Neural-network predictions for possibly hypothetical materials (not simulated directly).

Calculations on InNbMn2 [Pnma, No. 62] with ML-r²SCAN yield an interband ε2 (1.25 eV) of 30.3.